Approximate values: calculated results with some random noise added.

Using approximate r2SCAN+rVV10, we find that the work of separation for GaAs(110) [F-43m] covered by PaOBr3(001) [C2/m] is about 0.50 J/m².
Modelling diffusion of interstitial Pd in zinc-blende BN (q=+2, unpaired electrons: 2) (remark: If the spin changes on the way, to 0 unpaired electrons, the barrier in r2SCAN could be as low as 2.29 eV; In HSE06 the form with 0 unpaired electrons is 0.10 eV lower, and its own barrier is 2.36 eV) with approximate DFT-r2SCAN, one finds that the migration barrier (in all three dimensions) is 2.71 eV.
For the GaAs/Ge(001) heterojunction with Pb replacing an interfacial Ge atom (1.55×10¹⁴ atoms/cm²), we find the approximate DFT-r2SCAN energy relative to the main interface site (in place of Ge, in the first atomic layer of Ge) to be about 0.0 eV.
What does approximate DFT-r2SCAN give for the transition level above valence band (0/-1) of Sc_Hf-Ti_Hf in ferroelectric orthorhombic HfO2? 0.20 eV.
In the case of Al on Ga's site next to In on Ga's site in wurtzite GaN (P63mc), the binding energy (positive if they attract) (between neutral defects) from approximate DFT-HSE06 is about -0.03 eV.
The upper bound on the migration barrier (in all three dimensions) that approximate DFT-r2SCAN assigns to diffusion of interstitial Al in zircon-type ZrSiO4 (q=+3) is about 2.12 eV.
Next is Ga_Ge-H_i in tetragonal GeO2, where approximate DFT-HSE06 puts the binding energy (positive if they attract) (between neutral defects) at about 4.02 eV.
The approximate DFT-HSE06 binding energy (positive if they attract) (between neutral defects) for B_Si-H_i in 4H-SiC is 3.65 eV.
Note that the approximate r2SCAN+rVV10 unrelaxed work of separation for monolayer ZrS2 in contact with Ru(0001) (remark: the sheet didn't stay whole) is about 2.0 J/m².
